Within ML-r2SCAN+rVV10 with HSE06 band edges, a sulfur vacancy defect (v_S) in LiBe₂AlS₄ (space group Pmn2₁, #31) (in the growth limit that most favours this defect) (remark: further charges may be stable) is found to have a formation energy with Fermi level in mid gap of 2.06 eV.
Within ML-DFT-HSE06, CsGeTaO₅ (space group C2/c, #15) is found to have an estimated band gap of 5.03 eV.
Hf₃W₂Si₃ (space group Cmcm, #63) was studied in ML-DFT-r2SCAN, where its plasma frequency equals 2.88 eV.
Within ML-DFT-r2SCAN, Cu₄GeS₄ (space group P2₁/c, #14) (temperature: 300) is found to have a mean lattice thermal conductivity with one isotope of each element at 300 K by the Boltzmann equation in r2SCAN of 1.24 W/(m K).
Within ML-DFT-r2SCAN, SrCu₉Ga₄ (space group I4/mcm, #140) is found to have a plasma energy in r2SCAN of 4.41 eV.
The sodium self-interstitial (Naᵢ) in Na₄OBr₂ (space group I4/mmm, #139) was studied in an ML model of the study of a defect (r2SCAN, against HSE06's band edges) (remark: further charges may be stable), where its defect's formation energy in mid-gap, under the growth that favours it equals -0.42 eV.
Within ML-DFT-r2SCAN, a (1 1 0) slab of gallium trifluoride (GaF₃) (space group Cmcm, #63) is found to have an ionization potential of 10.27 eV.
Within ML-r2SCAN+rVV10 with HSE06 band edges, magnesium bromide (0001) [P3̄m1] with a B₁₃C₂(011̄2) [R3̄m] overlayer (remark: this method failed a lab check) is found to have an electron barrier of 1.91 eV.